Task: estimate the ML-HSE06 hybrid DFT result for KSiGa (R-3m).
Answer: estimated VBM–CBM gap 0.22 eV

Task: estimate the ML-r2SCAN+rVV10 result for ordered Al0.7In0.2Ga0.1As (C2221).
Answer: ΔE_f -0.52 eV atom⁻¹

Q: What does ML-r2SCAN meta-GGA give for a dilute Zn impurity in Sn (I41/amd)?
A: The solution energy E_sol (elemental solute reference) is 0.35 eV.

Q: What does ML-HSE06 hybrid DFT give for C10H4F4O2 (P-1)?
A: The estimated VBM–CBM gap is 3.91 eV.

Task: estimate the ML-r2SCAN meta-GGA result for Y5U3ZnSn4Ru4 (R-3m).
Answer: bulk modulus 95 GPa

Task: estimate the ML-r2SCAN+rVV10 result for amorphous Zr18Te41Se41 (remark: a learned potential made the glass).
Answer: formation energy -0.45 eV atom⁻¹

Q: What does ML-r2SCAN+U+rVV10 give for MnAuBr4 (P-1)?
A: The estimated VBM–CBM gap is 0.24 eV.

Q: What does ML-r2SCAN+rVV10 give for Sr2TiTe4 (I4/mmm)?
A: The ΔE_f is -1.39 eV atom⁻¹.

Task: estimate the ML-r2SCAN meta-GGA result for Ca3GaRhSe6 (R-3c).
Answer: high-frequency dielectric constant 8.4

Task: estimate the ML-r2SCAN with HSE06 band edges result for Sn on Sb's site in ScSnSbO6 (P-31c) (in the growth that favours it most) (remark: further charges may be stable).
Answer: midgap formation energy 0.87 eV

Task: estimate the ML model of a learned potential result for amorphous Ge68Mg32 oxynitride with 26% N.
Answer: ρ_mass 3.67 g/cm³

Task: estimate the ML-r2SCAN meta-GGA result for Hf6Ta10Mo11Os6 (C2).
Answer: bulk modulus 241 GPa

Q: What does ML-HSE06 hybrid DFT give for the Na_Ca defect in Ca2AgGaS4 (Fmm2) (remark: further charges may be stable)?
A: The (0/-) CTL above the VBM is 0.22 eV.

Task: estimate the ML-r2SCAN meta-GGA result for Pb3AuSbS5 (Cm).
Answer: ΔE_f -0.44 eV atom⁻¹

Task: estimate the ML-r2SCAN+rVV10 result for Ba4CuAlSb4 (I222).
Answer: ΔE_f -1.00 eV atom⁻¹

Task: estimate the ML-HSE06 hybrid DFT result for Be15VS16 (R3m).
Answer: estimated VBM–CBM gap 2.24 eV

Q: What does ML-HSE06 with spin–orbit coupling give for an In0.25Al0.0625Ga0.6875N/AlGaN (87.5% Al) heterostructure, pseudomorphic on GaN(10−10) (remark: this method failed a lab check)?
A: The valence band offset E_v(first layer) − E_v(second layer) is 0.70 eV.

Q: What does ML-r2SCAN+rVV10 give for melt-quenched amorphous Hf18.5La13.5Si3.6O64.4 (remark: a learned potential made the glass)?
A: The modulus of elasticity in tension is 106 GPa.

Task: estimate the ML-r2SCAN+rVV10 result for PbWO4(001) with a CuPd(110) overlayer (remark: this method failed a lab check).
Answer: separation work 0.84 J/m^2

Task: estimate the ML model of a dielectric-dependent hybrid with spin–orbit coupling result for a β-Ga2O3/β-(Al0.125Ga0.875)2O3 heterostructure, pseudomorphic on β-Al0.5In0.25Ga1.25O3(010) (remark: this method failed a lab check).
Answer: conduction band offset E_c(second layer) − E_c(first layer) 0.23 eV

Q: What does ML-r2SCANh give for Na2BiTi2TaO3F12 (Cc)?
A: The estimated VBM–CBM gap is 5.11 eV.

Task: estimate the ML-r2SCAN meta-GGA result for the ZnO(000-1)–Gd3Si5 interface.
Answer: interfacial energy γ -3.69 J/m^2

Q: What does ML-r2SCAN meta-GGA give for TiTaNb2Mo (P21/m)?
A: The bulk modulus is 182 GPa.

Task: estimate the ML-r2SCAN with HSE06's shift result for amorphous Mg34Ti26La24Al16 oxide (remark: a learned potential made the glass; this method failed a lab check).
Answer: estimated optical band gap (Tauc) 4.65 eV